Machine-learning estimates, not calculations

Cmcm NiB(010) on C2/c MgGeO3(110); ML-r2SCAN+rVV10 (remark: this method failed a lab check: work of separation); work of separation: 0.68 J/m^2
AgMg(110) on Ga-ended Ti2GaC(0001) (211 MAX structure); ML-r2SCAN+rVV10 (remark: this method has passed no lab check, and failed one on pairs that react); work of separation: 2.15 J/m^2
P6/mmm BaAg5(10-10) on I4/mmm In(101); ML-r2SCAN+rVV10; work of separation: 1.42 J/m^2
Pnma Ni2Si(101) on Cmce Bi2TeO6(110); ML-r2SCAN+rVV10 (remark: this method failed a lab check: work of separation); work of separation: 2.21 J/m^2
LaPd₃ (100)/Ag₂GeS₃ (110); ML-r2SCAN+rVV10 (remark: this method failed a lab check: work of separation); work of separation: 2.24 J/m^2
Im-3m W(100) on Pc Ag2ZnSiS4(010); ML-r2SCAN+rVV10 (remark: this method failed a lab check: work of separation); work of separation: 2.42 J/m^2
YIr₂ (111)/Ti₂GaN (0001); ML-r2SCAN+rVV10; work of separation: 4.35 J/m^2
P63/mmc Ti3SiC2(0001) on P-3m1 La2O2S(0001); ML-r2SCAN+rVV10 (remark: this method failed a lab check: work of separation); work of separation: 2.08 J/m^2
Hf (0001)/CuInSe₂ (110); ML-r2SCAN+rVV10 (remark: this method failed a lab check: work of separation); work of separation: 2.49 J/m^2
Co₂MnAl (111)/Pd (111); ML-r2SCAN+rVV10; work of separation: 4.65 J/m^2
Sc₃InN (100)/Cu₂O (110); ML-r2SCAN+rVV10 (remark: this method failed a lab check: work of separation); work of separation: 2.57 J/m^2
R-3m SrZrN2(10-14) on Pmc21 InGaN2(010) [wurtzite (10-10)]; ML-r2SCAN+rVV10; work of separation: 1.39 J/m^2
P63mc MoN(10-10) on C2/m Sr2Ru3O10(10-1); ML-r2SCAN+rVV10; work of separation: 3.59 J/m^2
Ni₃Ge (110)/Lu (0001); ML-r2SCAN+rVV10; work of separation: 4.62 J/m^2
P-4m2 Ga2AsP(100) [zincblende (110)] on C2/m Sb2AsS2(20-1); ML-r2SCAN+rVV10; work of separation: 0.41 J/m^2
Pd₃Sn (111)/VIr₃ (111); ML-r2SCAN+rVV10; work of separation: 4.11 J/m^2
RbErS₂ (101̄4)/Li₂Te (111); ML-r2SCAN+rVV10; work of separation: 0.59 J/m^2
Ti₆Ge₅ (010)/ScAl₃ (100); ML-r2SCAN+rVV10; work of separation: 2.51 J/m^2
MgSb₂O₆ (001)/CdTe (100); ML-r2SCAN+rVV10; work of separation: 0.82 J/m^2
Nb (110)/Co₂FeAl (100); ML-r2SCAN+rVV10; work of separation: 5.24 J/m^2
BaAl₂Te₄ (100)/BaH₂ (001); ML-r2SCAN+rVV10; work of separation: 0.25 J/m^2
I41md NbAs(101) on P42/mmc PtS(100); ML-r2SCAN+rVV10 (remark: this method failed a lab check: work of separation); work of separation: 2.33 J/m^2
CuAu₃ (110)/Y₄C₅ (100); ML-r2SCAN+rVV10; work of separation: 2.25 J/m^2
Pd (001)–NbC (001) interface; ML-r2SCAN+rVV10 (remark: this method has passed no lab check, and failed one on pairs that react); work of separation: 3.15 J/m^2
ScB₂ (0001)/PdCoO₂ (0001); ML-r2SCAN+rVV10; work of separation: 6.6 J/m^2
ZrW₂ (110)/Mg (101̄0); ML-r2SCAN+rVV10; work of separation: 2.84 J/m^2
Rh (111)/InSb (110); ML-r2SCAN+rVV10 (remark: this method failed a lab check: work of separation); work of separation: 2.23 J/m^2
K (110)–GaN (112̄0) interface; ML-r2SCAN+rVV10 (remark: this method failed its lab check); work of separation: 0.81 J/m^2
CaMg₂As₂ (101̄1)/RbNdSe₂ (101̄1); ML-r2SCAN+rVV10; work of separation: 0.61 J/m^2
ErAs (100)/Cu (110); ML-r2SCAN+rVV10; work of separation: 1.95 J/m^2
Al (001)–PdSi (111) interface; ML-r2SCAN+rVV10 (remark: this method has passed no lab check, and failed one on pairs that react); work of separation: 2.37 J/m^2
Cu₃Al (100)/LaNi₂ (111); ML-r2SCAN+rVV10; work of separation: 2.67 J/m^2